Values estimated by a neural network for materials that may not exist (not first-principles results):

CaHf0.25Sn0.75O3/SrSnO3 on CaTiO3(001) by an ML model of a dielectric-dependent hybrid + SOC (remark: this method failed a lab check) → conduction band offset ΔE<sub>c</sub> (positive if lower in the first layer) -1.21 eV
P-4m2 AlInP<sub>2</sub> (112) [zincblende (110)] on a Fm-3m Mg<sub>2</sub>Sn (111) substrate by ML-r2SCAN+rVV10 with HSE06 band edges → valence band offset ΔE<sub>v</sub> (positive if lower in the substrate) -1.27 eV